{"formula": "In2PdRh4Sb3", "sg": "P-4m2", "xc": "ML-r2SCAN", "ε2^inter(2 eV)": 16.4}